Machine-learning estimates, not calculations

{"formula": "Pm-3m PrB6(111) on Pnma Co2Si(001)", "xc": "ML-predicted r2SCAN+rVV10", "separation work [J m⁻²]": 2.53}
{"formula": "trigonal tantalum hemicarbide (01-11) on top of hexagonal lithium peroxide (0001)", "xc": "ML-predicted r2SCAN+rVV10", "remark": "this method failed a lab check: work of separation", "separation work [J m⁻²]": 6.23}
{"formula": "tetragonal dizirconium silicide (001) on top of cubic MgSe2 (100)", "xc": "ML-predicted r2SCAN+rVV10", "remark": "this method failed a lab check: work of separation", "separation work [J m⁻²]": 3.47}
{"formula": "tantalum (110) on delafossite-type PdCoO2 (01−11)", "xc": "ML-predicted r2SCAN+rVV10", "remark": "this method has passed no lab check, and failed one on pairs that react", "ideal work of separation (W_sep) [J m⁻²]": 4.41}
{"formula": "orthorhombic FeAl3Si2 (100) on top of orthorhombic SrN6 (001)", "xc": "ML-predicted r2SCAN+rVV10", "remark": "this method failed a lab check: work of separation", "separation work [J m⁻²]": 0.63}
{"formula": "TiAl(101) on Si-ended W5Si3(110) (W5Si3 structure)", "xc": "ML-predicted r2SCAN+rVV10", "remark": "this method has passed no lab check, and failed one on pairs that react", "ideal work of separation (W_sep) [J m⁻²]": 3.33}
{"formula": "hexagonal potassium bismuthide (10-10) on top of rhombohedral molybdenum disulfide (0001)", "xc": "ML-predicted r2SCAN+rVV10", "separation work [J m⁻²]": 0.34}
{"formula": "P42/mnm GeO2(100) on I-4 InPS4(100)", "xc": "ML-predicted r2SCAN+rVV10", "separation work [J m⁻²]": 0.21}
{"formula": "P-6m2 ZrTe(10-10) on Pbam Y4C5(100)", "xc": "ML-predicted r2SCAN+rVV10", "separation work [J m⁻²]": 1.2}
{"formula": "sodium (110) on zirconia (001) (tetragonal zirconia type)", "xc": "ML-predicted r2SCAN+rVV10", "remark": "this method failed a lab check: a work of adhesion's change between two substrates", "ideal work of separation (W_sep) [J m⁻²]": 0.75}
{"formula": "cubic zinc telluride (110) on top of monoclinic zirconia (11-1)", "xc": "ML-predicted r2SCAN+rVV10", "separation work [J m⁻²]": 0.52}
{"formula": "hexagonal ZrNi3 (0001) on top of rhombohedral ferric oxide (0001)", "xc": "ML-predicted r2SCAN+rVV10", "remark": "this method failed a lab check: work of separation", "separation work [J m⁻²]": 3.74}
{"formula": "cubic Co2FeAl (111) on top of rhombohedral RbTmO2 (0001)", "xc": "ML-predicted r2SCAN+rVV10", "remark": "this method failed a lab check: work of separation", "separation work [J m⁻²]": 0.42}
{"formula": "hexagonal nickel antimonide (10-10) on top of cubic HfMo2 (110)", "xc": "ML-predicted r2SCAN+rVV10", "separation work [J m⁻²]": 3.73}
{"formula": "tetragonal SrGa4 (103) on top of cubic titanium nitride (100)", "xc": "ML-predicted r2SCAN+rVV10", "separation work [J m⁻²]": 0.95}
{"formula": "rhombohedral nickel(II) sulfide (10-11) on top of monoclinic gadolinium tantalate (010)", "xc": "ML-predicted r2SCAN+rVV10", "remark": "this method failed a lab check: work of separation", "separation work [J m⁻²]": 0.52}
{"formula": "AgMg(110) on LiYF4(112) (scheelite structure)", "xc": "ML-predicted r2SCAN+rVV10", "remark": "this method failed a lab check: a work of adhesion's change between two substrates", "ideal work of separation (W_sep) [J m⁻²]": 0.52}
{"formula": "hexagonal tantalum digermanide (10-11) on top of cubic TbMg (111)", "xc": "ML-predicted r2SCAN+rVV10", "separation work [J m⁻²]": 2.79}
{"formula": "cubic MgAu (100) on top of tetragonal protactinium (110)", "xc": "ML-predicted r2SCAN+rVV10", "separation work [J m⁻²]": 2.97}
{"formula": "orthorhombic SrNbO3 (010) on top of orthorhombic InGaN2 (100) [wurtzite (11-20)]", "xc": "ML-predicted r2SCAN+rVV10", "remark": "this method failed a lab check: work of separation", "separation work [J m⁻²]": 2.66}
{"formula": "Pm-3m TaIr3(111) on Fm-3m Al(110)", "xc": "ML-predicted r2SCAN+rVV10", "separation work [J m⁻²]": 3.9}
{"formula": "monoclinic Ni3Sn4 (001) on top of titanium disilicide (001) [Fddd]", "xc": "ML-predicted r2SCAN+rVV10", "separation work [J m⁻²]": 2.55}
{"formula": "Cmcm ScSi(010) on Fd-3m Si(111)", "xc": "ML-predicted r2SCAN+rVV10", "remark": "this method failed a lab check: work of separation", "separation work [J m⁻²]": 2.27}
{"formula": "I222 Ag2BaSnS4(100) on R-3m Ba2NF(0001)", "xc": "ML-predicted r2SCAN+rVV10", "separation work [J m⁻²]": 1.03}